Predictions of a model fitted to DFT for possibly hypothetical materials

Ag2NiPbF8 (P2/m); ML-r2SCAN+U; 44 component of the elastic stiffness tensor in Voigt notation 14 GPa
Ba<sub>3</sub>LaAl<sub>4</sub> (Cmc2<sub>1</sub>); ML-DFT-r2SCAN; 44 component of the elastic stiffness tensor in Voigt notation 12 GPa
Bi<sub>2</sub>AuF<sub>12</sub> (P-1); ML-r2SCAN+rVV10; 44 component of the elastic stiffness tensor in Voigt notation 10 GPa
Ra<sub>2</sub>CaFe<sub>2</sub>O<sub>6</sub> (I4/mmm); ML-r2SCAN+U; 44 component of the elastic stiffness tensor in Voigt notation 46 GPa
SrCdCe2O6 (Pmc21); ML-DFT-r2SCAN; 44 component of the elastic stiffness tensor in Voigt notation 52 GPa
Rb<sub>6</sub>RuAuO<sub>2</sub> (Pm-3m); ML-r2SCAN+rVV10; 44 component of the elastic stiffness tensor in Voigt notation 4 GPa
Y<sub>2</sub>Ir<sub>4</sub>GeSi<sub>3</sub> (P-4m2); ML-DFT-r2SCAN; 44 component of the elastic stiffness tensor in Voigt notation 72 GPa
V<sub>2</sub>(OH)<sub>3</sub>Cl (P2<sub>1</sub>/m); ML-r2SCAN+rVV10; 44 component of the elastic stiffness tensor in Voigt notation 21 GPa
Mn<sub>3</sub>CrP<sub>2</sub>O<sub>9</sub> (P-3m1); ML-r2SCAN+U; 44 component of the elastic stiffness tensor in Voigt notation 62 GPa
ZnMnI<sub>4</sub> (Pnc2); ML-r2SCAN+U; 44 component of the elastic stiffness tensor in Voigt notation 6 GPa
MgSc2Bi2Sb2 (P-4m2); ML-r2SCAN+rVV10; 44 component of the elastic stiffness tensor in Voigt notation 22 GPa
bixbyite-type U<sub>2</sub>N<sub>3</sub>; ML-DFT-r2SCAN; 44 component of the elastic stiffness tensor in Voigt notation 78 GPa
Ba<sub>6</sub>ScSn<sub>8</sub>Hg (Imm2); ML-DFT-r2SCAN; 44 component of the elastic stiffness tensor in Voigt notation 16 GPa
Y<sub>2</sub>Ge (P4/nmm); ML-r2SCAN+rVV10; 44 component of the elastic stiffness tensor in Voigt notation 44 GPa
HfRh<sub>2</sub>Ga (Fm-3m); ML-DFT-r2SCAN; 44 component of the elastic stiffness tensor in Voigt notation 80 GPa
BaZn10Al2 (Fmmm); ML-DFT-r2SCAN; 44 component of the elastic stiffness tensor in Voigt notation 49 GPa